Predictions of a model fitted to DFT for possibly hypothetical materials

With ML-DFT (r2SCAN), we obtain for Sr2MgAg3 [P2/c] an E_form of -0.2 eV/atom.

With ML-DFT (r2SCAN), we obtain for Zn2ZrO4 [I4/mmm] an E_form of -2.3 eV/atom.

With ML-hybrid DFT (HSE06), we obtain for a (100)-oriented BaSrZnP2 surface [Cmc2_1] (from the bulk band edges) an ionization energy of 3.7 eV.

With ML-r2SCAN+rVV10, we obtain for Y47Ge32Se21 glass (at.%) (remark: a learned potential made the glass) an elastic modulus (E) of 68 GPa.

With ML-DFT (r2SCAN), we obtain for AlNbN2 [P6_3/mmc] a bulk elastic modulus of 308 GPa.

With ML-DFT (r2SCAN), we obtain for S dissolved in Ta at 400 K a segregation free energy at grain boundaries (ΔF_seg) of -2.3 eV.

With ML-r2SCAN+rVV10 on a learned potential's paths, we obtain for erbium vacancy hopping in Er3Mg4Sb3Te12Se [R3c] (ion charge: 3, path: the easiest) an Em of 1.8 eV.

Calculations on HfTi2Ru [P4/mmm] with ML-DFT (r2SCAN) yield a ħω_p of 4.2 eV.

With ML-DFT (r2SCAN), we obtain for the iridium ditelluride/AlGaAs2(001) metal-semiconductor junction a specific interface energy γi of 0.7 J/m².

With ML-r2SCAN with HSE06 band edges, we obtain for an Al_Zn center in ZnWO3I2 [Cmcm] (remark: further charges may be stable) a (1+/0) donor level above the valence band of 1.3 eV.

Calculations on BaSn(GaO3)2 [R-3] (at T = 300 K) with ML-DFT (r2SCAN) yield an isotopically pure κph of 6 W/m·K.

Calculations on a (10-10)-oriented La3UO6Cl3 surface [P6_3/m] (from the bulk band edges) with ML-DFT (r2SCAN) yield an ionization energy of 6.9 eV.

With ML-DFT (r2SCAN), we obtain for the Y5Si3/O-terminated diamond(110) metal-semiconductor junction a specific interface energy γi of -3.8 J/m².

With ML-r2SCAN+rVV10, we obtain for a ruthenium(0001) coating on CrB-type tantalum monoboride (111) (remark: this method failed a lab check) an ideal work of separation of 5.3 J/m².

Calculations on a (10-12)-oriented Ta3W4N9 surface [P-31m] with ML-DFT (r2SCAN) yield a surface formation energy of 2.3 J/m².

Calculations on YNbGe2 [R-3m] with ML-DFT (r2SCAN) yield an estimated bandgap of 0.0 eV.

Calculations on a (201)-oriented Ho2Sn2In surface [P4/mbm] with ML-RPBE yield a RPBE adsorption energy of OOH of 2.0 eV.

With ML-DFT (r2SCAN), we obtain for the Fe3Sn/6H-SiC(0001) metal-semiconductor junction a specific interface energy γi of 2.7 J/m².

Calculations on amorphous Si63Y31Ti6 oxide with an ML model of a learned potential yield a density (d) of 3.2 g cm⁻³.

With ML-r2SCAN+rVV10, we obtain for Sr41Mg25Se20S14 glass (at.%) (remark: a learned potential made the glass) a formation energy of -1.2 eV/atom.

With ML-DFT (r2SCAN), we obtain for (Al2O3)0.467(Sc2O3)0.2(SiO2)0.333 glass (remark: a learned potential made the glass) a formation energy of -3.2 eV/atom.

With ML-hybrid DFT (HSE06), we obtain for C3H5P [Pnma] an estimated bandgap of 5.1 eV.

Calculations on Ag2SrI4 [Fd-3m] with ML-hybrid DFT (HSE06) yield an estimated bandgap of 3.5 eV.

Calculations on Li2CaSiO4 [I-42m] with ML-HSEsol yield an E_form of -2.9 eV/atom.